At the ML-r²SCAN level, the Ru6Al2O(110) surface (Fm-3m) shows an isotropic part of the surface stress tensor (positive for tension) of 2.16 N/m.
According to ML-r2SCAN+rVV10, the (010) surface of Y5Zn2As2 (Cmcm) has an isotropic part of the surface stress tensor (positive for tension) of 0.50 N/m.
At the ML-r2SCAN+rVV10 level, the TlFeTe2(10-11) surface (R-3m) shows an isotropic part of the surface stress tensor (positive for tension) of 0.15 N/m.
At the ML-r²SCAN level, the BaNi2Al2(101) surface (I4/mmm) shows an isotropic part of the surface stress tensor (positive for tension) of 0.69 N/m.
According to ML-r2SCAN+rVV10, the (112) surface of SrZnSn2 (I4/mmm) has an isotropic part of the surface stress tensor (positive for tension) of 0.65 N/m.
According to ML-r²SCAN, the TiRh4Zn2Al(001) surface (P4/mmm) has an isotropic part of the surface stress tensor (positive for tension) of 1.89 N/m.
At the ML-r²SCAN level, the (100) surface of NbSe4 (P4/mcc) shows an isotropic part of the surface stress tensor (positive for tension) of 0.17 N/m.
According to ML-r²SCAN, the Ag4SbAsS7(0001) surface (P-3) has an isotropic part of the surface stress tensor (positive for tension) of 0.07 N/m.
At the ML-r²SCAN level, the BaZnSi(10-10) surface (P63/mmc) shows an isotropic part of the surface stress tensor (positive for tension) of -0.01 N/m.
According to ML-r²SCAN, the CeTl5(011) surface (Imma) has an isotropic part of the surface stress tensor (positive for tension) of 0.63 N/m.
According to ML-r²SCAN, the Ta3YC4(310) surface (Cmmm) has an isotropic part of the surface stress tensor (positive for tension) of 3.05 N/m.
According to ML-r²SCAN, the NGa2(101) surface (I41/amd) has an isotropic part of the surface stress tensor (positive for tension) of 1.18 N/m.
According to ML-r²SCAN, the KSc2CuBiAsS8(01-1) surface (P-1) has an isotropic part of the surface stress tensor (positive for tension) of 0.13 N/m.
According to ML-r²SCAN, the (101) surface of U2SnN2 (I4/mmm) has an isotropic part of the surface stress tensor (positive for tension) of 0.39 N/m.
At the ML-r²SCAN level, the (010) surface of LaTi5Ir2 (Immm) shows an isotropic part of the surface stress tensor (positive for tension) of 1.23 N/m.
According to ML-r²SCAN, the TiSi2(101) surface (Fddd) has an isotropic part of the surface stress tensor (positive for tension) of 0.91 N/m.